Values estimated by a neural network for materials that may not exist

ML-r²SCAN with HSE06 band edges run on orthorhombic Mg₂GeO₄ [Pbam], Cl_{O} defect, in the growth that favours it most (remark: further charges may be stable) finished: formation energy with Fermi level in mid gap = 2.4 eV
ML-GGA-PBEsol run on orthorhombic SrLa₄N₅H [Pnma] finished: formation energy = -1.2 eV/atom